Machine-learning estimates, not calculations

estimated HSE06 run on α-alumina (R3̄c, No. 167), Ta–Cu complex (Ta_{Al}–Cu_{Al}) finished: binding energy (positive if they attract) (Cu_Al(-2) + Ta_Al(+2) → Cu_Al–Ta_Al(0)) = 2.41 eV